Machine-learning estimates, not calculations

Within estimated r2SCAN+rVV10, P6/mmm YSi2(11-20) on P63/mmc MnSb(10-11) is found to have a work of separation of 1.73 J/m².